Approximate values: calculated results with some random noise added.

The approximate r²SCAN+rVV10 with HSE06 band edges result for the band offset VBM(Li2ZrF6) − VBM(HgCdO2) of a trigonal Li2ZrF6 (10-10)/monoclinic HgCdO2 (11-1) stack is -4.69 eV.
Within the approximate r²SCAN+rVV10 with HSE06 band edges approximation, the band offset VBM(Bi2MoO6) − VBM(AlP) for Pca21 Bi2MoO6(100) on F-43m AlP(100) takes the value about -1.38 eV.
The approximate r²SCAN+rVV10 with HSE06 band edges functional places the band offset VBM(GaN) − VBM(BeTe) for a cubic GaN (110)/B3 BeTe (110) stack at -2.20 eV.
The band offset VBM(CuAlSe2) − VBM(CaHCl) obtained with approximate r²SCAN+rVV10 with HSE06 band edges for a tetragonal CuAlSe2 (110)/tetragonal CaHCl (001) stack is 1.14 eV.
For a monoclinic Cu2GeS3 (010)/SnSe (100) (Pnma) stack, the band offset VBM(Cu2GeS3) − VBM(SnSe) expected from approximate r²SCAN+rVV10 with HSE06 band edges is about -0.67 eV.
Density functional theory with approximate r²SCAN+rVV10 with HSE06 band edges puts the band offset VBM(InGaO3) − VBM(CdS) for a hexagonal InGaO3 (10-10)/hexagonal CdS (10-10) stack at -1.04 eV.
The band offset VBM(NaMgF3) − VBM(SiO2) obtained with approximate r²SCAN+rVV10 with HSE06 band edges for an orthorhombic perovskite NaMgF3 (001)/trigonal SiO2 (10-10) stack is -1.4 eV.
For the band offset VBM(AgScO2) − VBM(Rb2CaH4) for a rhombohedral AgScO2 (01-12)/tetragonal Rb2CaH4 (001) stack, the approximate r²SCAN+rVV10 with HSE06 band edges value is about -0.15 eV.
According to approximate r²SCAN+rVV10 with HSE06 band edges, the band offset VBM(BaAu2P4) − VBM(Sb2S3) for an orthorhombic BaAu2P4 (111)/orthorhombic Sb2S3 (100) stack equals 0.7 eV.
Based on approximate r²SCAN+rVV10 with HSE06 band edges, the band offset VBM(NiBr2) − VBM(BeSe) for a rhombohedral NiBr2 (0001)/cubic BeSe (111)A stack is estimated at -1.66 eV.
Within the approximate r²SCAN+rVV10 with HSE06 band edges approximation, the band offset VBM(SrBi2O4) − VBM(Ta3N5) for C2/m SrBi2O4(100) on Cmcm Ta3N5(001) takes the value about -2.31 eV.
The short answer is that the approximate r²SCAN+rVV10 with HSE06 band edges band offset VBM(Ag4SiO4) − VBM(SrCuAs) for P42/n Ag4SiO4(101) on P63/mmc SrCuAs(11-20) is about -1.60 eV.
The band offset VBM(MgTi2O5) − VBM(GeAsSe) for an orthorhombic MgTi2O5 (110)/orthorhombic GeAsSe (001) stack, according to approximate r²SCAN+rVV10 with HSE06 band edges, is about -1.5 eV.
Within the approximate r²SCAN+rVV10 with HSE06 band edges approximation, the band offset VBM(Ba2ZnBi2) − VBM(CuGaSe2) for an orthorhombic Ba2ZnBi2 (010)/tetragonal CuGaSe2 (101) stack takes the value about 0.90 eV.
Checked the approximate r²SCAN+rVV10 with HSE06 band edges band offset VBM(Mg2Ge) − VBM(TeO2) for a cubic Mg2Ge (111)/tetragonal TeO2 (110) stack and got 3.34 eV.
The value we adopt for the approximate r²SCAN+rVV10 with HSE06 band edges band offset VBM(Ca3WO6) − VBM(Si3N4) of a double perovskite Ca3WO6 (10-1)/hexagonal Si3N4 (10-10) stack is -2.02 eV.
